Within ML-r2SCAN+rVV10, monoclinic InSnF$_{3}$ in P2$_{1}$/m is found to have a CBM effective mass of 0.59 m₀. Within ML-r2SCAN+rVV10, amorphous Li64Co22Y14 oxide (remark: a learned potential made the glass) is found to have a modulus of elasticity in tension of 80 GPa. Fm-3m ScS(100) on I-42d AgInTe2(110) was studied in ML-r2SCAN+rVV10 with HSE06 band edges (remark: this method failed a lab check), where its n-type Schottky barrier equals 0.16 eV. a monoclinic HVO$_{3}$(110) slab in C2/c was studied in ML-r2SCAN+rVV10, where its ionization potential equals 8.78 eV.